crystal & symmetry & theory & interband ε$_2$ at 5 eV \\
\hline
Ag$_5$Zn$_4$In & P4/mmm & ML-r2SCAN & 2.8 \\
ScAlSi$_6$Pt$_8$ & Pm & ML-r2SCAN & 10 \\
Sr$_2$LaGa$_{24}$Ag$_{12}$ & R32 & ML-r2SCAN & 3.7 \\
YMgPt2Ga2 & P-3m1 & ML-r2SCAN & 7.3 \\
La8As3PTe4 & R-3m & ML-r2SCAN+rVV10 & 9 \\
Co$_2$NiY & Cm & ML-r2SCAN & 6.6 \\
RhMn5S8 & F-43m & ML-r2SCAN & 5.7 \\
Ba3Ca2La2Sc6Au8 & P3m1 & ML-r2SCAN & 5.9 \\